Surrogate-model predictions

Task: estimate the ML-predicted r2SCAN+rVV10 result for MnIr(110) with a Hf3Te2(001) overlayer.
Answer: work of separation 1.58 J/m²

Task: estimate the ML-predicted r2SCAN+rVV10 result for LiBr(110) with a bcc W(111) overlayer (remark: this method failed a lab check: work of separation).
Answer: work of separation 0.73 J/m²